Neural-network predictions for materials that may not exist:

ML-HSE06 gives Al2CdP2S7 (I-4) an E_f of -0.67 eV atom⁻¹.
ML-r²SCAN gives Pt6NbGe (Pmm2) an E_f of -0.47 eV atom⁻¹.
ML-r2SCAN+rVV10 predicts that Cs4Rb4AuTl6In5 (R-3) has an E_f of -0.24 eV atom⁻¹.
ML-HSE06 predicts that ScGa3N4 (P2/m) has an E_f of -0.78 eV atom⁻¹.
ML-r2SCAN+rVV10 gives AgIn5Se8 (C2) an E_f of -0.62 eV atom⁻¹.
ML-r²SCAN predicts that Mg3Y2N4 (C2/m) has an E_f of -1.22 eV atom⁻¹.
ML-r2SCAN+rVV10 gives SrCaScO3Cl (P4/nmm) an E_f of -3.40 eV atom⁻¹.
ML-HSE06 gives Li2LaTmO4 (I-42m) an E_f of -2.95 eV atom⁻¹.
ML-r2SCAN+U gives Y2Ni2O5 (Pnma) an E_f of -2.66 eV atom⁻¹.
ML-r²SCAN gives HfZr4Ag (P21/m) an E_f of 0.03 eV atom⁻¹.
ML-r²SCAN gives Sc5ZrO6 (Immm) an E_f of -3.08 eV atom⁻¹.
ML-r²SCAN predicts that MoNi2Rh (Pmm2) has an E_f of -0.08 eV atom⁻¹.
ML-r2SCAN+rVV10 gives GeOsSe (C2/c) an E_f of -0.14 eV atom⁻¹.
ML-OFR2 gives ZrNb37SiP14 (R3m) an E_f of -0.73 eV atom⁻¹.
ML-r²SCAN predicts that RhZnGe (Ima2) has an E_f of -0.36 eV atom⁻¹.
ML-r2SCAN+rVV10 gives ScTi3Cu6Si2 (P-1) an E_f of -0.37 eV atom⁻¹.